Values estimated by a neural network for materials that may not exist (not calculations)

ML-r2SCAN+rVV10 with HSE06 band edges run on RuSb2(010) (Pnnm)/TlErS2(0001) (R-3m) (remark: 4f levels left out) finished: barrier height for holes going from RuSb2 to TlErS2 = -0.5 eV